These calculated values have been blurred a little, so none is exact

- beta-Si3N4 (P63/m), interstitial H next to interstitial H: approximate HSE (2-/0) defect level above the top of the valence band 5.24 eV
- diamond cubic Si (Fd-3m), Zn on Si's site next to a vacancy of Si: approximate HSE complex binding energy (Zn_Si^0 + V_Si^0 ⇌ (Zn_Si-V_Si)^0, energy cost of separating the pair) 2.51 eV
- wurtzite AlN, oxygen–oxygen defect pair (O_N–O_N): approximate HSE complex binding energy (neutral defects, energy cost of separating the pair) 1.46 eV
- alpha-Al2O3 (R-3c), Cl on O's site next to Si on Al's site: approximate HSE complex binding energy (Cl_O^+ + Si_Al^+ ⇌ (Cl_O-Si_Al)^2+, energy cost of separating the pair) -0.92 eV